| formula | method | remark | work of separation [J/m²] |
|---|---|---|---|
| Si2N2O(110) [Cmc2_1] deposited on Ge2Sb2Te5(0001) [P-3m1] | ML-r²SCAN+rVV10 | this method failed a lab check | 0.50 |
| Cmcm ScGe2(010) on P-4m2 Si3Ge(110) [diamond structure (100)], fit 2 | ML-r²SCAN+rVV10 | this method failed a lab check | 2.46 |
| Fm-3m NaBr(100) on Pm-3m YB6(110) | ML-r²SCAN+rVV10 | this method failed a lab check | 0.54 |
| MgF2(101) [P4_2/mnm] deposited on LuNbO4(010) [C2/c] | ML-r²SCAN+rVV10 | this method failed a lab check | 1.33 |
| HfGe2(010) [Cmcm] deposited on PtSe2(0001) [P-3m1] | ML-r²SCAN+rVV10 | this method failed a lab check | 1.42 |
| TiN(100) [Fm-3m] deposited on FePt(101) [P4/mmm] | ML-r²SCAN+rVV10 | this method failed a lab check | 2.28 |
| R-3 Ba2BiSbO6(10-11) on F-43m ZnS(100) | ML-r²SCAN+rVV10 | this method failed a lab check | 1.00 |
| CdS(11-20) [P6_3mc] deposited on Sc2Si2O7(110) [C2/m] | ML-r²SCAN+rVV10 | this method failed a lab check | 0.47 |
| SrSe(100) [Fm-3m] deposited on KCl(100) [Fm-3m] | ML-r²SCAN+rVV10 | this method failed a lab check | 0.40 |
| Al(110) [Fm-3m] deposited on ZrB2(0001) [P6/mmm], fit 4 | ML-r²SCAN+rVV10 | this method failed a lab check | 4.05 |
| GeAsSe(001) [Pnna] deposited on Sb2Se3(100) [Pnma] | ML-r²SCAN+rVV10 | this method failed a lab check | 0.21 |
| Re(10-10) [P6_3/mmc] deposited on AlTi4N3(0001) [P6_3/mmc] | ML-r²SCAN+rVV10 | this method failed a lab check | 5.49 |
| BaF2(111) [Fm-3m] deposited on Ca2Ta2O7(100) [Fd-3m] | ML-r²SCAN+rVV10 | this method failed a lab check | 0.82 |
| NaCl(110) [Fm-3m] deposited on Te(10-10) [P3_121] | ML-r²SCAN+rVV10 | this method failed a lab check | 0.24 |
| ScPd3(100) [Pm-3m] deposited on ZnTiO3(10-14) [R-3] | ML-r²SCAN+rVV10 | this method failed a lab check | 1.91 |
| CuS(0001) [P6_3/mmc] deposited on ZrGeO4(001) [I4_1/a] | ML-r²SCAN+rVV10 | this method failed a lab check | 0.62 |
| P63/mmc CuS(0001) on Pnma BaBr2(101) | ML-r²SCAN+rVV10 | this method failed a lab check | 0.51 |
| Fe(100) [Im-3m] deposited on BN(110) [F-43m] | ML-r²SCAN+rVV10 | this method failed a lab check | 2.07 |
| TiAl(110) [P4/mmm] deposited on CaGeN2(001) [I-42d] | ML-r²SCAN+rVV10 | this method failed a lab check | 3.06 |
| Tb(0001) [P6_3/mmc] deposited on AlP(100) [F-43m] | ML-r²SCAN+rVV10 | this method failed a lab check | 2.94 |
| P42/mnm RuO2(100) on P-421c Pd4Se(100) | ML-r²SCAN+rVV10 | this method failed a lab check | 1.80 |
| CaSe(100) [Fm-3m] deposited on SrAu2O4(100) [I4_1/a] | ML-r²SCAN+rVV10 | this method failed a lab check | 1.50 |
| F-43m ZnS(100) on R-3m Ba3V2O8(0001) | ML-r²SCAN+rVV10 | this method failed a lab check | 0.77 |
| Fm-3m TaC(100) on Pm-3m Ca3SnO(110) | ML-r²SCAN+rVV10 | this method failed a lab check | 0.90 |